# ML estimates for materials that may not exist

ML-r2SCAN and r2SCAN+rVV10 gives tetragonal Ag$_4$ZrTe$_4$ in I4$_1$/amd, tetragonal a static relative permittivity of 10.2. ML-DFT-r2SCAN predicts that orthorhombic CuGe$_3$As$_4$ in Pmn2$_1$, orthorhombic has an E$_{form}$ of 0.01 eV/atom. ML-DFT-r2SCAN gives the interface between AgPb and a-SiO$_2$ (remark: a learned potential made the glass; this method failed a lab check) an effective work function of 3.90 eV. ML-r2SCAN with HSE06 band edges predicts that Nd on Sc's site in CaSc2TiO6 in R3 (in the growth that favours it most) (remark: further charges may be stable) has a ΔH$_f$ (E$_F$ = E$_{VBM}$ + E$_g$/2) of 1.00 eV. ML-DFT-r2SCAN gives trigonal La$_9$V$_4$Ni$_2$Bi$_6$Pd$_3$S$_{12}$ in P$\bar{3}$m1, trigonal a room-temperature resistivity of 115 μΩ cm. ML-HSE06 on a learned potential's paths gives Ga vacancy migration in orthorhombic GaAlGeO$_5$ in Pnnm, orthorhombic (ion charge: 2, path: the easiest) a migration energy ΔE$_m$ of 1.49 eV. ML-r2SCAN with hybrid band edges gives amorphous Al0.5Zn0.5O0.76N0.33 on 4H-SiC (remark: a learned potential made the glass; this method failed a lab check) a conduction band offset (CBO, the insulator relative to the semiconductor) of -0.66 eV. ML-HSE06, on the structure from r2SCAN gives RbDyAs2O7 in P21/c an ε$_∞$ (HSE06) of 2.64.